Learned estimates of DFT results for known or invented materials.

With ML-DFT (r2SCAN), we obtain for ZrIn5Au6 [Cmmm, No. 65] a permittivity at 633 nm (ε1) of -21.

With ML-r2SCAN+rVV10, we obtain for K3InO3 [C2/m] (at 300 K) an isochoric heat capacity of 1.9 MJ/(m³ K).

With ML-DFT (r2SCAN), we obtain for BaNiMg11 [C2/m, No. 12] a largest spin moment within a sphere of 0.6 μB.

Calculations on Ba2TeF2 [P-3m1] with ML-DFT (r2SCAN) yield a cohesive energy of 5.0 eV/atom.

With ML-DFT (r2SCAN), we obtain for Cs2Ag2TiO4 [P-1, No. 2] a longitudinal sound speed of 3.0 km/s.

With ML-DFT (r2SCAN), we obtain for Sc2Nb4In3Si3 [C2/c, No. 15] a resistivity times mean free path along best axis of 27 ×10⁻¹⁶ Ω m².

With ML-r2SCAN+U, we obtain for Ni5O8 [Imm2, No. 44] a distance to the next valence band of its spin of 0.15 eV.

Calculations on S vacancy in WS2 [R3m] with ML-hybrid DFT (HSE06) (remark: further charges may be stable) yield a transition level below conduction band (0/-1) of 0.5 eV.

Calculations on SrRh3As2 [C2/m, No. 12] with ML-DFT (r2SCAN) yield a formation energy with spin-orbit coupling of -0.7 eV/atom.

Calculations on SrY4Hf2Al5Cu2 [Pmmm, No. 47] with ML-DFT (r2SCAN) yield a Poisson ratio of 0.25.

With ML-DFT (r2SCAN), we obtain for MgNb2O4 [Pmma, No. 51] a Young's modulus of 270 GPa.

Calculations on Cd2EuTaO6 [C2/c, No. 15] (T = 300 K) with ML-DFT (r2SCAN) yield a lattice thermal conductivity in 100 nm grains of 2.0 W/(m K).

Calculations on TiFeHf2N4 [Cmcm, No. 63] with ML-DFT (r2SCAN) yield an elastic constant (C33) of 448 GPa.

With ML-hybrid DFT (HSE06), we obtain for C13H10ClCrO2 [P-1, No. 2] an estimated band gap with spin-orbit coupling of 3.2 eV.

With ML-DFT (r2SCAN), we obtain for TiPtGe [Imm2] a lowest plasma frequency of 1.3 eV.

With ML-r2SCAN+rVV10 with HSE06 band edges, we obtain for Cmcm YSi(111) on P-6m2 GaSe(0001), fit 2 (remark: this method failed a lab check) a hole barrier of 1.5 eV.

With ML-r2SCAN+rVV10, we obtain for In6SiSn2Se3 [P42/mmc, No. 131] a vibrational free energy (100 K) of 11 meV/atom.

Calculations on ordered Mg0.5Hg0.5Se0.8S0.2 [R3m, No. 160] with ML-r2SCAN and r2SCAN+rVV10 yield a birefringence of 0.14.

With ML-DFT (r2SCAN), we obtain for Mg5B12Pd5 [Cmmm] a hydrostatic bulk modulus of 157 GPa.

Calculations on HoMnO3 [P63cm, No. 185] with ML-r2SCAN+U shifted to the HSE06 gap yield a refractive index at 589 nm (across c) of 2.2.

Calculations on a (110)-oriented surface of Sr2Y2O7 [Imma, No. 74] (from the bulk band edges) with ML-hybrid DFT (HSE06) yield an electron affinity of 1.1 eV.

Calculations on Pd3Cu3In2 [Pmmm, No. 47] with ML-DFT (r2SCAN) yield a highest plasma frequency of 6.2 eV.

With ML-DFT (r2SCAN), we obtain for Ca3La4O8 [C2/m, No. 12] an interband ε2 (3 eV) of 0.39.

Calculations on Ca3La2O6 [P-1, No. 2] with ML-DFT (r2SCAN) yield a highest polar longitudinal frequency of 580 cm-1.